Neural-network predictions for materials that may not exist (not first-principles results):

When a-Se$_{0.76}$Ge$_{0.13}$Te$_{0.11}$ is calculated with ML-r2SCAN+rVV10 (remark: a learned potential made the glass), the Young's modulus is 13.6 GPa.

We ran ML-r2SCAN+rVV10 on amorphous Si43B28Ca25Ge4 oxide (remark: a learned potential made the glass) and found that its Young's modulus is 58 GPa.

We ran ML-r2SCAN+rVV10 on a-Ge$_{0.34}$Al$_{0.3}$In$_{0.25}$Sn$_{0.11}$O$_{1.72}$ (remark: a learned potential made the glass) and found that its Young's modulus is 107 GPa.

When amorphous boron-nitrogen-hydrogen (31 at.% B, 45 at.% N and 24 at.% H, 2.411 g/cm3) is calculated with ML-r2SCAN+rVV10 (remark: a learned potential made the glass), the Young's modulus is 227 GPa.

When a-Zr$_{0.48}$Hf$_{0.24}$N$_{0.18}$O$_{0.1}$ (2.598 g/cm3) is calculated with ML-r2SCAN+rVV10 (remark: a learned potential made the glass), the Young's modulus is 142 GPa.

We ran ML-r2SCAN+rVV10 on amorphous Si61B26H13 at 2.191 g/cm³ (remark: a learned potential made the glass) and found that its Young's modulus is 113 GPa.

We ran ML-r2SCAN+rVV10 on a-Si$_{0.59}$Ba$_{0.27}$Al$_{0.14}$O$_{1.66}$ (remark: a learned potential made the glass) and found that its Young's modulus is 58 GPa.

We ran ML-r2SCAN+rVV10 on a-Zr$_{0.77}$Si$_{0.17}$Sc$_{0.06}$O$_{1.97}$ (remark: a learned potential made the glass) and found that its Young's modulus is 126 GPa.

When amorphous Fe51B40Si9 is calculated with ML-r²SCAN (remark: a learned potential made the glass; the modulus is about 15% above a fully relaxed glass's), the Young's modulus is 224 GPa.

We ran ML-r2SCAN+rVV10 on a-Te$_{0.62}$Sb$_{0.24}$Si$_{0.14}$ (remark: a learned potential made the glass) and found that its Young's modulus is 18.4 GPa.

When Co$_{0.58}$Zr$_{0.18}$Fe$_{0.18}$W$_{0.06}$ metallic glass is calculated with ML-r²SCAN (remark: a learned potential made the glass; the modulus is about 15% above a fully relaxed glass's), the Young's modulus is 138 GPa.

When a-In$_{0.39}$Zn$_{0.38}$Ge$_{0.23}$O$_{1.42}$ is calculated with ML-r2SCAN+rVV10 (remark: a learned potential made the glass), the Young's modulus is 94 GPa.

When a-La$_{0.71}$Lu$_{0.23}$Al$_{0.06}$O$_{1.5}$ is calculated with ML-r2SCAN+rVV10 (remark: a learned potential made the glass), the Young's modulus is 85 GPa.

We ran ML-r2SCAN+rVV10 on amorphous Ta67Si26Sc7 oxide (remark: a learned potential made the glass) and found that its Young's modulus is 83 GPa.

When a-SnInZnO$_{x}$ (Sn:In:Zn = 83:9:8) is calculated with ML-r2SCAN+rVV10 (remark: a learned potential made the glass), the Young's modulus is 126 GPa.

When amorphous Ta59Sr41 oxide is calculated with ML-r2SCAN+rVV10 (remark: a learned potential made the glass), the Young's modulus is 69 GPa.

When a-Si$_{0.63}$Hf$_{0.23}$In$_{0.14}$O$_{1.93}$ is calculated with ML-r2SCAN+rVV10 (remark: a learned potential made the glass), the Young's modulus is 78 GPa.

We ran ML-r2SCAN+rVV10 on a-Al$_{0.5}$N$_{0.25}$C$_{0.13}$Ta$_{0.12}$ (2.743 g/cm3) (remark: a learned potential made the glass) and found that its Young's modulus is 240 GPa.

We ran ML-r2SCAN+rVV10 on amorphous aluminum silicon oxynitride (Si/(Al+Si) = 0.1, N/(N+O) = 0.31) (remark: a learned potential made the glass) and found that its Young's modulus is 183 GPa.

We ran ML-r2SCAN+rVV10 on a-Te$_{0.83}$Al$_{0.06}$Nb$_{0.06}$Ge$_{0.05}$O$_{2}$ (remark: a learned potential made the glass) and found that its Young's modulus is 48.8 GPa.

We ran ML-r2SCAN+rVV10 on a-Se$_{0.47}$As$_{0.34}$S$_{0.14}$Si$_{0.05}$ (remark: a learned potential made the glass) and found that its Young's modulus is 14.3 GPa.

We ran ML-r2SCAN+rVV10 on a-B$_{0.65}$C$_{0.23}$N$_{0.12}$ (1.716 g/cm3) (remark: a learned potential made the glass) and found that its Young's modulus is 158 GPa.

We ran ML-r2SCAN+rVV10 on amorphous Te41Zr33Zn26 oxide (remark: a learned potential made the glass) and found that its Young's modulus is 69 GPa.

When Co$_{0.52}$B$_{0.24}$Nb$_{0.13}$P$_{0.11}$ metallic glass is calculated with ML-r²SCAN (remark: a learned potential made the glass; the modulus is about 15% above a fully relaxed glass's), the Young's modulus is 202 GPa.